Machine-learning estimates for known or invented materials

With ML-r²SCAN, we obtain for Hf1 P2 Pt2 Y1 (space group P63/mmc) a longitudinal wave speed cL of 4.7 km s⁻¹.

Calculations on N5 Nb1 W1 Zr1 (space group P21/c) with ML-r²SCAN yield a longitudinal wave speed cL of 6.4 km s⁻¹.

With ML-r²SCAN, we obtain for Al1 Sc2 Zn2 (space group F222) a longitudinal wave speed cL of 5.7 km s⁻¹.

With ML-r²SCAN, we obtain for Ba1 Cd1 O8 Re2 (space group R-3) a longitudinal wave speed cL of 3.2 km s⁻¹.